crystal  functional  remark  valence offset (film less substrate) [eV]
Pm$\bar{3}$m CsAu(110)/Cmce Bi$_2$TeO$_6$(010)  ML-r2SCAN+rVV10 with HSE06 band edges  -  2.0
R$\bar{3}$m Ge$_4$As$_2$Te$_7$(0001)/I$\bar{4}$2d CuGaSe$_2$(101)  ML-r2SCAN+rVV10 with HSE06 band edges  -  0.6
P-3m1 Mg3Sb2(10-11) on P63mc AlN(11-20)  ML-r2SCAN+rVV10 with HSE06 band edges  -  2.9
Fm$\bar{3}$m PbF$_2$(111)/I4/mcm TlInTe$_2$(110)  ML-r2SCAN+rVV10 with HSE06 band edges  -  -3.0
I$\bar{4}$2m Cu$_2$HgGeS$_4$(001)/P$\bar{3}$m1 AgScSe$_2$(10$\bar{1}$0), fit 3  ML-r2SCAN+rVV10 with HSE06 band edges  -  0.2
Fd$\bar{3}$m Si(100)/Cmc2$_1$ Bi$_2$SiO$_5$(110), fit 2  ML-r2SCAN+rVV10 with HSE06 band edges  -  2.3
F$\bar{4}$3m InAs(110)/Fd$\bar{3}$m Si(111)  ML-r2SCAN+rVV10 with HSE06 band edges  -  -0.2
Ia-3 Sc2O3(110) on Pnma Sb2S3(100)  ML-r2SCAN+rVV10 with HSE06 band edges  -  -1.8
I$\bar{4}$2m Cu$_2$CdSiTe$_4$(103)/Pca2$_1$ HfO$_2$(100), fit 2  ML-r2SCAN+rVV10 with HSE06 band edges  -  4.1
Fm$\bar{3}$m BaO(100)/P4$_2$/mnm MgF$_2$(100)  ML-r2SCAN+rVV10 with HSE06 band edges  -  6.6
Cmc2$_1$ Bi$_2$GeO$_5$(110)/Pnma LaGaO$_3$(100)  ML-r2SCAN+rVV10 with HSE06 band edges  -  0.4
I4/mmm Ba$_2$ZrO$_4$(001)/F$\bar{4}$3m ScNiSb(110)  ML-r2SCAN+rVV10 with HSE06 band edges  -  -3.6
F$\bar{4}$3m CdSe(110)/P6$_3$/mmc MoSe$_2$(0001)  ML-r2SCAN+rVV10 with HSE06 band edges  -  -0.7
Fm$\bar{3}$m LiBr(100)/I$\bar{4}$2d CuBSe$_2$(103)  ML-r2SCAN+rVV10 with HSE06 band edges  -  -2.2
C2/c PrNbO$_4$(010)/Pnma Sb$_2$Se$_3$(100)  ML-r2SCAN+rVV10 with HSE06 band edges  4f levels left out  -2.4
I4$_1$/a BaWO$_4$(001)/F$\bar{4}$3m InP(100)  ML-r2SCAN+rVV10 with HSE06 band edges  -  -3.8